# ML estimates for real and hypothetical materials

ML-r2SCAN gives a dilute Se impurity in cubic V (Im3̄m) a ΔH_sol (elemental solute reference) of -1.1 eV. ML-r2SCAN gives a dilute Ti solute in W (Im-3m) a ΔH_sol (elemental solute reference) of -0.7 eV. ML-r2SCAN predicts that a dilute Ba impurity in tetragonal Ru (I4₁/amd) has a ΔH_sol (elemental solute reference) of 5.9 eV. ML-r2SCAN predicts that a dilute Pt impurity in hexagonal Ti (P6₃/mmc) has a ΔH_sol (elemental solute reference) of -1.8 eV. ML-r2SCAN predicts that a dilute Nb impurity in cubic Zr (Im3̄m) has a ΔH_sol (elemental solute reference) of 0.5 eV. ML-r2SCAN predicts that a dilute Mn impurity in hexagonal Ba (P6₃/mmc) has a ΔH_sol (elemental solute reference) of 0.9 eV. ML-r2SCAN gives a dilute Mn impurity in cubic Tc (Fm3̄m) a ΔH_sol (elemental solute reference) of -0.1 eV.